Output of a DFT surrogate for materials that may not exist (not simulated directly).

Task: estimate the ML-r2SCAN+rVV10 result for monoclinic In4ZnTe2Se8 (P2/m).
Answer: ΔEf -0.53 eV atom⁻¹

Q: What does ML-r2SCAN+rVV10 give for a cubic SrTl(100)/tetragonal PtS(100) stack (remark: this method failed a lab check)?
A: The work of separation per unit area is 2.53 J m-2.

Q: What does ML-DFT-r2SCAN give for the (112) surface of TiNb4Mo3 (Pmmm)?
A: The r2SCAN-calculated fluorine adsorption energy ΔE_F is -2.27 eV.

Task: estimate the ML-r2SCAN+rVV10 result for a-IGO (Ga:In = 58:42) (remark: a learned potential made the glass).
Answer: material density 6.00 g/cm3

Task: estimate the ML-DFT-r2SCAN result for orthorhombic Cr-Pd-Pt compound CrPd5Pt2 (Pbam).
Answer: free-carrier plasma frequency 4.40 eV

Task: estimate the ML-r2SCAN+rVV10 result for K3Ba2NpSe6 (C2/m).
Answer: predicted electronic band gap 0.64 eV

Q: What does ML-DFT-r2SCAN give for crystalline V3Hf on an a-ZrO2 substrate, with 7 O/nm² at the interface (remark: a learned potential made the glass)?
A: The ideal work of separation with unrelaxed surfaces is 3.17 J m-2.

Q: What does ML-DFT-r2SCAN give for KMn2InO4 (R-3m) (temperature: 300)?
A: The direction-averaged phonon thermal conductivity of the isotopically pure crystal at 300 K from the Boltzmann transport equation with r2SCAN is 8.7 W m⁻¹ K⁻¹.

Task: estimate the ML-DFT-r2SCAN result for orthorhombic lithium yttrium lanthanum selenide (Li2YLaSe4) (Ima2).
Answer: hole mass 0.79 m0

Q: What does ML-DFT-r2SCAN give for Ca2IrAg2 (I4/mmm)?
A: The free-carrier plasma frequency is 4.33 eV.

Task: estimate the ML-DFT-r2SCAN result for Ca3MoOSe4 (P-1).
Answer: ΔEf -1.88 eV atom⁻¹

Task: estimate the ML-r2SCAN+rVV10 result for single-layer PdS2 contacted by CoSi2(110).
Answer: work of separation without relaxation 1.70 J m-2

Task: estimate the ML-DFT-r2SCAN result for a-P-Sc (24 at.% Sc, balance P) (remark: a learned potential made the glass).
Answer: material density 3.40 g/cm3

Task: estimate the ML model of a learned potential result for a-Se-As-S-Ga (33 at.% As, 16 at.% S and 4 at.% Ga, balance Se).
Answer: mass density ρm 4.00 g/cm3

Q: What does ML-DFT-r2SCAN give for a neutral oxygen vacancy (V_O) in tetragonal barium strontium scandium oxide (Ba11Sr4ScO16) (I4/mmm) (μ_O at the O-rich limit)?
A: The formation enthalpy is 6.35 eV.

Task: estimate the ML-r2SCAN+rVV10 result for the (101) surface plane of tetragonal Ba-Sr-Ag-Bi compound Ba7Sr3Ag11Bi14 (P-4m2).
Answer: γ_surf 0.70 J m-2

Task: estimate the ML-DFT-r2SCAN result for triclinic Ba-Mg-Ag compound Ba2MgAg2 (P1).
Answer: predicted electronic band gap 0.00 eV

Q: What does ML-DFT-r2SCAN give for the (112) surface of Zr4SiAs (P4/mcc)?
A: The r2SCAN-calculated hydrogen adsorption energy ΔE_H is -1.25 eV.

Task: estimate the ML-r2SCAN+rVV10 result for amorphous aluminum hafnium lead calcium oxide (Hf/(Al+Hf+Pb+Ca) = 0.38, Pb/(Al+Hf+Pb+Ca) = 0.13, Ca/(Al+Hf+Pb+Ca) = 0.09) (remark: a learned potential made the glass).
Answer: formation energy per atom -3.27 eV atom⁻¹

Q: What does ML-r2SCAN+rVV10 give for monoclinic Ba4H4Pb2C4O (Cm)?
A: The conduction-band effective mass is 0.59 m0.

Q: What does ML-r2SCAN+rVV10 give for Fd-3m CoCr2O4(110) on I41/amd Sn(110) (remark: this method failed a lab check)?
A: The work of separation per unit area is 1.32 J m-2.

Q: What does ML-DFT-HSE06 give for cubic sodium vanadium silver fluoride (NaV4Ag3F24) (P-43n)?
A: The predicted electronic band gap is 2.45 eV.

Task: estimate the ML-r2SCAN with HSE06 band edges result for a fluorine-on-oxygen substitution (F_O) in monoclinic phosphorus pentoxide (P21/m) (remark: further charges may be stable).
Answer: trap level Et − Ev (+/0) 4.23 eV

Task: estimate the ML-DFT-r2SCAN result for ZrGa on AlGaAs2(001).
Answer: interfacial energy 0.13 J m-2